Calculated results with some random noise added

approximate HSE06 run on monoclinic ZrO2 [P21/c], first-neighbour pair formed by a vacancy on the O sublattice and one La atom in place of a host Zr atom finished: energy released by the reaction La_Zr(0) + v_O(+2) → La_Zr–v_O(+2) = 0.7 eV
approximate HSE06 run on 4H-SiC, complex of substitutional As on the Si sublattice and a F_C substitution finished: equilibrium binding energy at the conduction band's bottom = 2.68 eV